Machine-learning estimates, not calculations

HfZrO4 [Pc], W on Hf's site next to a vacancy of Hf, an ordered alloy by surrogate HSE06 (remark: shallow levels aren't counted) -> transition level above valence band (-5/-7) 5.46 eV
CdTe [F-43m], He migration by the interstitial mechanism, zinc-blende, charge 0 by ML-predicted r2SCAN -> long-range migration barrier 0.56 eV
wurtzite AlN [P63mc], Be on Al's site next to Sn on Al's site by ML-estimated HSE06 (remark: shallow levels aren't counted) -> transition level for +1/0 relative to the VBM 0.46 eV
polar orthorhombic HfO2, 1NN complex of Ta occupying one Hf site with a single Se atom replacing O by ML-estimated HSE06 -> binding energy (positive if they attract) (Se_O(+6) + Ta_Hf(+1) → Se_O–Ta_Hf(+7)) -0.74 eV
α-quartz SiO2, first-neighbour pair formed by B substituting for Si and the Sc-on-Si substitution by ML-estimated HSE06 -> binding energy of the pair in charge state +1 1.56 eV
4H-SiC, substitutional Zn on the Si sublattice beside Ni on the Si site by ML-HSE06 (remark: shallow levels aren't counted) -> +1/0 level, VBM-referenced 0.06 eV
antiferrodistortive SrTiO3, C substituting for Ti paired with substitutional C on the Ti sublattice by ML-predicted HSE06 (remark: shallow levels aren't counted) -> transition level above valence band (0/-2) 3.3 eV
zinc-blende ZnS, complex of a Cu interstitial and an O atom at an interstitial site by surrogate HSE06 -> binding energy (positive if they attract) (Cu_i(+1) + O_i(0) → Cu_i–O_i(+1)) 0.47 eV
ZnTe [F-43m], interstitially diffusing Hf carrying total charge +2, zinc-blende by estimated r2SCAN -> kinetic barrier to long-range diffusion 1.5 eV
zinc-blende GaAs [F-43m], Cu replacing a Ga atom paired with an extra, interstitial C atom by ML-predicted HSE06 (remark: shallow levels aren't counted) -> transition level above valence band (-1/-2) 0.96 eV
germanium, Bi substituting for Ge paired with a N_Ge substitution by ML-predicted HSE06 -> energy gain upon Bi_Ge(+1) + N_Ge(-1) → Bi_Ge–N_Ge(0) 1.32 eV
hexagonal BN, nearest-neighbour configuration of Al at a site normally held by B and the Ca_B substitutional defect by estimated HSE06 -> binding energy of the pair in charge state 0 0.72 eV
zinc-blende GaP [F-43m], Fe_Ga-Cu_i complex by ML-estimated HSE06 (remark: shallow levels aren't counted) -> transition level above valence band (+1/0) 0.37 eV
monoclinic ZrO2, single Ti atom replacing Zr with the Te_O substitutional defect as its nearest neighbour by ML-HSE06 (remark: shallow levels aren't counted) -> +2/0 thermodynamic level below the CBM 3.23 eV
SnO2 [P42/mnm], Lu_Sn–V_Sn pair with charge -5, rutile by estimated HSE06 -> kinetic barrier to long-range diffusion 3.06 eV
diamond cubic Si [Fd-3m], one O atom in an interstitial position directly beside Be on the Si sublattice by ML-predicted HSE06 (remark: shallow levels aren't counted) -> position of the -1/-2 level above the VBM 0.34 eV
C-type Y2O3, nearest-neighbor pair of a Cu atom at an interstitial site and interstitial Co by ML-estimated HSE06 (remark: shallow levels aren't counted) -> +3/+2 ionization level above the VBM 2.04 eV
orthorhombic Si2N2O, one As atom in place of a host O atom paired with a single Te atom replacing N at nearest-neighbour distance by ML-HSE06 -> charge-conserving binding energy for As_O(-1) + Te_N(+1) → As_O–Te_N(0) 0.98 eV
Cu, As_Cu + V_Cu complex, fcc by surrogate r2SCAN -> migration barrier 0.84 eV
argutite (GeO2), Li replacing a Ge atom paired with a P atom occupying an O site by ML-HSE06 (remark: shallow levels aren't counted) -> transition level above valence band (-1/-2) 2.81 eV
zinc-blende BAs, C replacing an As atom next to interstitial F by ML-HSE06 -> reaction energy gain for C_As(-1) + F_i(+1) → C_As–F_i(0) 1.48 eV
diamond, complex of gallium substituting for carbon and a hydrogen atom at an interstitial site by ML-predicted HSE06 (remark: shallow levels aren't counted) -> transition level for -1/-2 relative to the VBM 4.94 eV
wurtzite ZnO, As_Zn-Li_Zn pair by surrogate HSE06 (remark: shallow levels aren't counted) -> ε(+2/+1) referenced to the valence band edge 1.69 eV
YOF, interstitial Lu atom in the +3 charge state, rhombohedral by ML-predicted r2SCAN -> diffusion barrier 2.33 eV